Estimated by a model fitted to DFT

ML-HSE06 run on 4H-SiC (P63mc), Sc on Si's site next to interstitial vanadium (V, which isn't a vacancy) (remark: shallow levels aren't counted) finished: (+1/+2) charge transition level above the VBM = 1.04 eV
surrogate HSE06 run on ferroelectric orthorhombic HfO2, complex of an iodine dopant on an oxygen site and a zirconium dopant on a hafnium site (I_O–Zr_Hf) finished: binding energy E_b (isolated defects minus complex) for I_O (q = +3) + Zr_Hf (q = 0) -> (I_O-Zr_Hf) (q = +3) = 0.11 eV
estimated HSE06 run on c-BN, complex of an interstitial beryllium atom and an interstitial chlorine atom (Be_i–Cl_i) finished: binding energy E_b (isolated defects minus complex) for neutral pair from neutral constituents = 2.04 eV
ML-predicted HSE06 run on theta-Al2O3, complex of an interstitial chlorine atom and an interstitial nitrogen atom (Cl_i–N_i) finished: binding energy E_b (isolated defects minus complex) for Cl_i (q = 0) + N_i (q = -1) -> (Cl_i-N_i) (q = -1) = 0.68 eV
surrogate HSE06 run on monoclinic ZrO2 (P21/c), complex of a calcium dopant on a zirconium site and a magnesium dopant on a zirconium site (Ca_Zr–Mg_Zr) (remark: shallow levels aren't counted) finished: (-2/0) charge transition level below the CBM = 3.88 eV
estimated HSE06 run on β-Ga2O3, complex of an indium dopant on a gallium site and a rhenium dopant on a gallium site (In_Ga–Re_Ga) (remark: shallow levels aren't counted) finished: (+2/+3) charge transition level above the VBM = 1.45 eV
surrogate HSE06 run on C-type Y2O3, complex of a beryllium dopant on an yttrium site and a lithium dopant on an yttrium site (Be_Y–Li_Y) finished: binding energy E_b (isolated defects minus complex) for n-type limit, E_F = E_c = -0.32 eV
estimated HSE06 run on β-Si3N4, complex of an aluminum dopant on a silicon site and an arsenic dopant on a nitrogen site (Al_Si–As_N) finished: binding energy E_b (isolated defects minus complex) for Al_Si (q = -1) + As_N (q = 0) -> (Al_Si-As_N) (q = -1) = -0.24 eV
ML-predicted HSE06 run on wurtzite GaN (P63mc), complex of a chlorine dopant on a nitrogen site and a tantalum dopant on a gallium site (Cl_N–Ta_Ga) finished: binding energy E_b (isolated defects minus complex) for Cl_N (q = +2) + Ta_Ga (q = +2) -> (Cl_N-Ta_Ga) (q = +4) = -1.84 eV
ML-HSE06 run on diamond cubic Si (Fd-3m), complex of cobalt on a lattice site and an interstitial nickel atom (Co_Si–Ni_i) finished: binding energy E_b (isolated defects minus complex) for n-type limit, E_F = E_c = 0.35 eV
ML-estimated HSE06 run on zinc-blende GaAs (F-43m), B on Ga's site next to Fe on Ga's site finished: binding energy E_b (isolated defects minus complex) for B_Ga (q = 0) + Fe_Ga (q = 0) -> (B_Ga-Fe_Ga) (q = 0) = 0.02 eV
ML-predicted HSE06 run on cubic diamond (C), complex of beryllium on a lattice site and an interstitial iron atom (Be_C–Fe_i) (remark: shallow levels aren't counted) finished: (0/+1) charge transition level below the CBM = 3.91 eV